These calculated values have been blurred a little, so none is exact

crystal  space group  system  method  remark  binding energy (positive if they attract) (Sr_Hf(+2) + Ti_Hf(0) → Sr_Hf–Ti_Hf(+2)) [eV]
HfO2  Pca21  Ti occupying one Hf site as a nearest neighbour of one Sr atom in place of a host Hf atom  approximate HSE06  the host may rearrange around Sr_Hf–Ti_Hf(+2); the host may rearrange around Sr_Hf(+2)  0.71